Estimated by a model fitted to DFT

Task: estimate the surrogate r²SCAN+rVV10 result for hexagonal niobium nitride (10-10)/ruthenium (10-11).
Answer: ideal work of separation 3.13 J/m2

Q: What does surrogate r²SCAN+rVV10 give for Pm-3n Nb3Sn(110) on Fm-3m Ca(110)?
A: The ideal work of separation is 2.27 J/m2.

Q: What does surrogate r²SCAN+rVV10 give for Fd-3m ScNi2(110) on Cmcm Y3Ge4(001)?
A: The ideal work of separation is 3.1 J/m2.

Task: estimate the surrogate r²SCAN+rVV10 result for sodium antimonide (10-10)/aluminum tetraoxycarbide (110).
Answer: ideal work of separation 1.29 J/m2

Task: estimate the surrogate r²SCAN+rVV10 result for cesium hydride (100)/barium molybdate (001).
Answer: ideal work of separation 0.34 J/m2

Task: estimate the surrogate r²SCAN+rVV10 result for the iridium (001)/C-terminated Ti3AlC (111) interface (remark: this method has passed no lab check, and failed one on pairs that react).
Answer: ideal work of separation 5.69 J/m2

Q: What does surrogate r²SCAN+rVV10 give for Ti3AlN (111)/sodium (100)?
A: The ideal work of separation is 1.08 J/m2.

Q: What does surrogate r²SCAN+rVV10 give for titanium diselenide (0001)/tin telluride (100) (remark: this method failed a lab check: work of separation)?
A: The ideal work of separation is 0.42 J/m2.

Task: estimate the surrogate r²SCAN+rVV10 result for molybdenum diphosphide (111)/zinc telluride (111)B (remark: this method failed a lab check: work of separation).
Answer: ideal work of separation 0.77 J/m2

Task: estimate the surrogate r²SCAN+rVV10 result for Gd2BiO2 (001)/SrMg (100).
Answer: ideal work of separation 2.05 J/m2

Task: estimate the surrogate r²SCAN+rVV10 result for scandium monosilicide (001)/radium (110).
Answer: ideal work of separation 1.16 J/m2

Q: What does surrogate r²SCAN+rVV10 give for magnesium dititanate (110)/tellurium trioxide (01-12)?
A: The ideal work of separation is 1.98 J/m2.

Q: What does surrogate r²SCAN+rVV10 give for vanadium phosphide (10-10)/KHgF3 (100) (remark: this method failed a lab check: work of separation)?
A: The ideal work of separation is 2.13 J/m2.

Q: What does surrogate r²SCAN+rVV10 give for P4mm BaTiO3(110) on Pm-3m PbTiO3(110)?
A: The ideal work of separation is 2.83 J/m2.

Q: What does surrogate r²SCAN+rVV10 give for barium indate (100)/rhodium(III) sulfide (100)?
A: The ideal work of separation is 1.71 J/m2.

Task: estimate the surrogate r²SCAN+rVV10 result for diiron boride (101)/rhombohedral germanium telluride (11-20) (remark: this method failed a lab check: work of separation).
Answer: ideal work of separation 1.97 J/m2

Task: estimate the surrogate r²SCAN+rVV10 result for R-3m KDyS2(10-14) on Fddd Sc2Te3(001).
Answer: ideal work of separation 0.53 J/m2

Task: estimate the surrogate r²SCAN+rVV10 result for Cmcm Fe3Al2Si4(010) on P2/c Lu2WO6(100) (remark: this method failed a lab check: work of separation).
Answer: ideal work of separation 1.35 J/m2

Task: estimate the surrogate r²SCAN+rVV10 result for titanium disilicide (001) [Fddd]/SmRh (111).
Answer: ideal work of separation 3.68 J/m2

Q: What does surrogate r²SCAN+rVV10 give for LaRu2 (110)/Cr3C (011)?
A: The ideal work of separation is 4.72 J/m2.

Q: What does surrogate r²SCAN+rVV10 give for P42/mnm CoGa3(001) on P3m1 CuScS2(11-20) (remark: this method failed a lab check: work of separation)?
A: The ideal work of separation is 1.68 J/m2.

Q: What does surrogate r²SCAN+rVV10 give for P-6m2 WC(10-11) on P-3m1 Ag2F(01-11)?
A: The ideal work of separation is 2.65 J/m2.

Q: What does surrogate r²SCAN+rVV10 give for BaNb7O9 (001)/lithium iodide (100) (remark: this method failed a lab check: work of separation)?
A: The ideal work of separation is 0.77 J/m2.

Task: estimate the surrogate r²SCAN+rVV10 result for Fm-3m InTe(110) on P6/mmm NbB2(10-11).
Answer: ideal work of separation 1.38 J/m2

Q: What does surrogate r²SCAN+rVV10 give for R-3m KYS2(10-14) on Fd-3m ZnGa2O4(100)?
A: The ideal work of separation is 1.25 J/m2.

Task: estimate the surrogate r²SCAN+rVV10 result for I-4 Ti3Ge(101) on P3121 GeO2(10-10) (remark: this method failed a lab check: work of separation).
Answer: ideal work of separation 3.61 J/m2

Task: estimate the surrogate r²SCAN+rVV10 result for SrMg (100)/tetragonal yttrium disilicide (001).
Answer: ideal work of separation 1.94 J/m2

Q: What does surrogate r²SCAN+rVV10 give for Fm-3m HfB12(111) on P-3m1 Ni2In3(10-10)?
A: The ideal work of separation is 3.28 J/m2.

Q: What does surrogate r²SCAN+rVV10 give for Pm-3m HfIr3(111) on P63/mmc SrIn2P2(0001) (remark: this method failed a lab check: work of separation)?
A: The ideal work of separation is 2.7 J/m2.

Q: What does surrogate r²SCAN+rVV10 give for the titanium aluminide (101)/CoO-terminated PtCoO2 (01−11) interface (remark: this method has passed no lab check, and failed one on pairs that react)?
A: The ideal work of separation is 3.73 J/m2.

Q: What does surrogate r²SCAN+rVV10 give for P-3m1 Sb2Te(0001) on Pbam Y4C5(010)?
A: The ideal work of separation is 1.93 J/m2.

Q: What does surrogate r²SCAN+rVV10 give for the Pt3Sn (111)/hafnium carbide (110) interface (remark: this method has passed no lab check, and failed one on pairs that react)?
A: The ideal work of separation is 4.09 J/m2.